## monoclinic Ca2GaGeP (P21/m), Ga antisite on the P site (Ga_P)
ML-r²SCAN+rVV10 with HSE06 band edges results
remark: further charges may be stable
(0/-) defect level above the top of the valence band: 0.25 eV

## rhombohedral K3Ag3As2 (R-3m), Ge dopant on an As site (Ge_As)
ML-r²SCAN+rVV10 with HSE06 band edges results
remark: further charges may be stable
(0/-) defect level above the top of the valence band: 0.81 eV

## monoclinic Ca3Ge2As4 (P21/c), C dopant on an As site (C_As)
ML-r²SCAN with HSE06 band edges results
remark: further charges may be stable
(0/-) defect level above the top of the valence band: 0.01 eV

## hexagonal AlN (P63mc), Be dopant on an Al site (Be_Al)
ML-r2SCAN results
remark: further charges may be stable
(0/-) defect level above the top of the valence band: 1.19 eV